Estimated by a model fitted to DFT

cubic ZrMo2(100) grown on normal spinel MgIn2S4(100)
functional: ML-r2SCAN+rVV10
remark: this method failed a lab check: work of separation
work of separation: 3.4 J/m²

orthorhombic Nb3B4(001) grown on cubic ScAl3(100)
functional: ML-r2SCAN+rVV10
work of separation: 3.5 J/m²

cubic NbC(100) grown on cubic SiC2N4(100)
functional: ML-r2SCAN+rVV10
remark: this method failed a lab check: work of separation
work of separation: 1.1 J/m²

monoclinic TiS3(001) grown on cubic TiNiSn(110)
functional: ML-r2SCAN+rVV10
work of separation: 1.6 J/m²

hexagonal TaSi2(10-10) grown on L12 ThRh3(110)
functional: ML-r2SCAN+rVV10
work of separation: 5.3 J/m²

face-centered cubic Pt(111) grown on tetragonal Nb5Te4(100)
functional: ML-r2SCAN+rVV10
work of separation: 1.7 J/m²

rhombohedral Sb2TeSe2(0001) grown on hexagonal WS2(0001)
functional: ML-r2SCAN+rVV10
work of separation: 0.3 J/m²

hexagonal WB2(0001) grown on tetragonal CoSn2(101)
functional: ML-r2SCAN+rVV10
work of separation: 3.5 J/m²

cubic TiN(100) grown on B1 NaI(100)
functional: ML-r2SCAN+rVV10
remark: this method failed a lab check: work of separation
work of separation: 0.3 J/m²

rhombohedral LiPb(10-11) grown on cubic GaP(100)
functional: ML-r2SCAN+rVV10
remark: this method failed a lab check: work of separation
work of separation: 1.4 J/m²

rhombohedral Ni3Se2(01-12) grown on hexagonal BN(0001)
functional: ML-r2SCAN+rVV10
remark: this method failed a lab check: work of separation
work of separation: 0.3 J/m²

Fe(110) on KBr(110) (rock salt structure)
functional: ML-r2SCAN+rVV10
remark: this method failed a lab check: a work of adhesion's change between two substrates
work of separation: 0.5 J/m²

Fm-3m ThGe(100) on P-3m1 Ni2In3(10-10)
functional: ML-r2SCAN+rVV10
work of separation: 2.3 J/m²

trigonal La2O2Se(0001) grown on β-BaCu4S3(010)
functional: ML-r2SCAN+rVV10
work of separation: 0.4 J/m²

rhombohedral Zr3O(10-11) grown on tetragonal ZnGa2Se4(100)
functional: ML-r2SCAN+rVV10
remark: this method failed a lab check: work of separation
work of separation: 2.2 J/m²

orthorhombic Cr3C2(001) grown on orthorhombic perovskite SrRuO3(010)
functional: ML-r2SCAN+rVV10
work of separation: 5 J/m²

α-Ta(100) grown on high-temperature BaGeO3(001)
functional: ML-r2SCAN+rVV10
remark: this method failed a lab check: work of separation
work of separation: 1.4 J/m²

cubic NaBr(100) grown on Nowotny–Juza LiZnP(110)
functional: ML-r2SCAN+rVV10
work of separation: 0.3 J/m²

tetragonal CoPt(001) grown on antiferroelectric PbZrO3(011)
functional: ML-r2SCAN+rVV10
remark: this method failed a lab check: work of separation
work of separation: 1.6 J/m²

hexagonal Tc(10-11) grown on tetragonal Mo2N(001)
functional: ML-r2SCAN+rVV10
work of separation: 4.4 J/m²

Rh(001) on HfN(110) (rock salt structure)
functional: ML-r2SCAN+rVV10
remark: this method has passed no lab check, and failed one on pairs that react
work of separation: 5 J/m²

R-3m Sb(01-15) on P42/mnm MgF2(100)
functional: ML-r2SCAN+rVV10
remark: this method failed a lab check: work of separation
work of separation: 0.2 J/m²

zinc-blende AgI(110) grown on cubic BAs(100)
functional: ML-r2SCAN+rVV10
work of separation: 0.4 J/m²

cubic Laves phase ScNi2(110) grown on face-centered cubic Au(111)
functional: ML-r2SCAN+rVV10
work of separation: 3.4 J/m²